compound	space group	theory	Abbe value
CeCoInCl6	Pnn2	ML-r2SCAN+U+rVV10 shifted to the HSE06 gap	29.7
NaNbO3	R-3c	ML-r2SCAN with independent particles and HSE06's gap	15.2
C12H21HgN2O	P-1	ML-r2SCAN+rVV10 shifted to the HSE06 gap	25.3
K6H4S	Cmcm	ML-r2SCAN+rVV10 shifted to the HSE06 gap	15.4